compound & method & remark & density [g/cm³] \\
\hline
a-Li$_{0.59}$Ni$_{0.28}$Ag$_{0.13}$ & ML-r²SCAN+rVV10 & a learned potential made the glass & 4.31 \\